{"compound": "Li2S2SiTe2Zn", "space_group": "C2, monoclinic", "system": "neutral S monovacancy (V_S), S-rich", "method": "ML-r2SCAN", "defect formation enthalpy ΔH_f [eV]": 3.18}
{"compound": "Hg3SSe2", "space_group": "Imm2, orthorhombic", "system": "neutral Hg monovacancy (V_Hg), Hg-rich", "method": "ML-r2SCAN+rVV10", "defect formation enthalpy ΔH_f [eV]": 1.67}
{"compound": "GeMgSr", "space_group": "P4/nmm, tetragonal", "system": "neutral Ge monovacancy (V_Ge), Ge-rich", "method": "ML-r2SCAN", "defect formation enthalpy ΔH_f [eV]": 3.01}
{"compound": "CaCu3Sb6Sr2", "space_group": "P4/nmm, tetragonal", "system": "neutral Cu monovacancy (V_Cu), Cu-rich", "method": "ML-r2SCAN", "defect formation enthalpy ΔH_f [eV]": 0.24}
{"compound": "Ti4C2Bi2O", "space_group": "P-3m1", "system": "neutral O vacancy, O-rich", "method": "ML-r2SCAN", "defect formation enthalpy ΔH_f [eV]": 5.02}
{"compound": "ordered GeTe2S4Mo0.5W1.5", "space_group": "P1, triclinic", "system": "neutral Te monovacancy (V_Te), Te-rich", "method": "ML-r2SCAN+rVV10", "defect formation enthalpy ΔH_f [eV]": 1.51}
{"compound": "Ga2LaMgPo2Se2", "space_group": "P-1, triclinic", "system": "neutral Ga monovacancy (V_Ga), Ga-rich", "method": "ML-r2SCAN+rVV10", "defect formation enthalpy ΔH_f [eV]": 0.54}
{"compound": "Bi6C7V2Zr7", "space_group": "P1, triclinic", "system": "neutral C monovacancy (v_C), C-rich", "method": "ML-r2SCAN", "defect formation enthalpy ΔH_f [eV]": 2.43}
{"compound": "Cs12Ag5BiCuTa5Po20Se4", "space_group": "F222", "system": "neutral Ag vacancy, Ag-rich", "method": "ML-r2SCAN+rVV10", "defect formation enthalpy ΔH_f [eV]": 0.82}
{"compound": "Cr13O2", "space_group": "R-3m, rhombohedral", "system": "neutral O monovacancy (V_O), O-rich", "method": "ML-r2SCAN", "defect formation enthalpy ΔH_f [eV]": 4.27}
{"compound": "La4MgMo2O12", "space_group": "R-3, rhombohedral", "system": "neutral O monovacancy (V_O), O-rich", "method": "ML-r2SCAN+U", "defect formation enthalpy ΔH_f [eV]": 4.78}
{"compound": "CaBi3", "space_group": "P-1", "system": "neutral Bi vacancy, Bi-rich", "method": "ML-r2SCAN", "defect formation enthalpy ΔH_f [eV]": 0.53}
{"compound": "Au6CaPt6", "space_group": "P6/mmm, hexagonal", "system": "neutral Ca monovacancy (V_Ca), Ca-rich", "method": "ML-r2SCAN", "defect formation enthalpy ΔH_f [eV]": 4.45}
{"compound": "La2PtO5", "space_group": "C2/c", "system": "neutral O vacancy, O-rich", "method": "ML-r2SCAN", "defect formation enthalpy ΔH_f [eV]": 2.39}
{"compound": "DyO6Pb2Ru", "space_group": "P21/c, monoclinic", "system": "neutral O monovacancy (V_O), O-rich", "method": "ML-r2SCAN", "defect formation enthalpy ΔH_f [eV]": 3.12}
{"compound": "GaZn6", "space_group": "C2/m, monoclinic", "system": "neutral Zn monovacancy (V_Zn), Zn-rich", "method": "ML-r2SCAN", "defect formation enthalpy ΔH_f [eV]": 0.01}
{"compound": "Ag2AsBiNa4", "space_group": "Amm2, orthorhombic", "system": "neutral Ag monovacancy (V_Ag), Ag-rich", "method": "ML-r2SCAN", "defect formation enthalpy ΔH_f [eV]": 0.92}
{"compound": "O7PbSm2Th", "space_group": "Ama2, orthorhombic", "system": "neutral O monovacancy (V_O), O-rich", "method": "ML-r2SCAN", "defect formation enthalpy ΔH_f [eV]": 1.95}
{"compound": "Ag2CdGeSeTe3", "space_group": "Cm, monoclinic", "system": "neutral Se monovacancy (V_Se), Se-rich", "method": "ML-r2SCAN+rVV10", "defect formation enthalpy ΔH_f [eV]": 1.90}
{"compound": "CdSn39C40", "space_group": "I-4", "system": "neutral C vacancy, C-rich", "method": "ML-r2SCAN", "defect formation enthalpy ΔH_f [eV]": 0.11}
{"compound": "Ag16CaMg7Se16", "space_group": "P21/c, monoclinic", "system": "neutral Ag monovacancy (V_Ag), Ag-rich", "method": "ML-r2SCAN+rVV10", "defect formation enthalpy ΔH_f [eV]": 0.38}
{"compound": "Lu4CuS3", "space_group": "Cmmm", "system": "neutral Cu vacancy, Cu-rich", "method": "ML-r2SCAN", "defect formation enthalpy ΔH_f [eV]": 0.63}
{"compound": "ordered BaAl0.5Ga1.5O4", "space_group": "P21, monoclinic", "system": "neutral Al monovacancy (V_Al), Al-rich", "method": "ML-r2SCAN", "defect formation enthalpy ΔH_f [eV]": 12.09}
{"compound": "Bi15LuO40Zr8", "space_group": "P1, triclinic", "system": "neutral Zr monovacancy (V_Zr), Zr-rich", "method": "ML-r2SCAN", "defect formation enthalpy ΔH_f [eV]": 12.56}
{"compound": "Cl4SrZn", "space_group": "I41/a, tetragonal", "system": "neutral Cl monovacancy (V_Cl), Cl-rich", "method": "ML-r2SCAN", "defect formation enthalpy ΔH_f [eV]": 4.03}
{"compound": "ordered Hf0.5Zr1.5Rh4F3", "space_group": "P-31m, trigonal", "system": "neutral Rh monovacancy (V_Rh), Rh-rich", "method": "ML-r2SCAN", "defect formation enthalpy ΔH_f [eV]": 1.08}
{"compound": "BBe2LiS4", "space_group": "I-4, tetragonal", "system": "neutral Be monovacancy (V_Be), Be-rich", "method": "ML-r2SCAN", "defect formation enthalpy ΔH_f [eV]": 4.61}
{"compound": "GeNbSn", "space_group": "P-1, triclinic", "system": "neutral Nb monovacancy (V_Nb), Nb-rich", "method": "ML-r2SCAN", "defect formation enthalpy ΔH_f [eV]": 2.35}
{"compound": "lithium aluminum selenide", "space_group": "I-42d, tetragonal", "system": "neutral Se monovacancy (V_Se), Se-rich", "method": "ML-HSE06", "defect formation enthalpy ΔH_f [eV]": 3.83}
{"compound": "LaRu4Si4", "space_group": "P42/n, tetragonal", "system": "neutral La monovacancy (V_La), La-rich", "method": "ML-r2SCAN", "defect formation enthalpy ΔH_f [eV]": 4.98}
{"compound": "NbO2Se6W2Y", "space_group": "P-1, triclinic", "system": "neutral O monovacancy (V_O), O-rich", "method": "ML-r2SCAN+U", "defect formation enthalpy ΔH_f [eV]": 5.66}
{"compound": "F7Mg2Sc", "space_group": "P21/c, monoclinic", "system": "neutral Mg monovacancy (V_Mg), Mg-rich", "method": "ML-r2SCAN", "defect formation enthalpy ΔH_f [eV]": 14.04}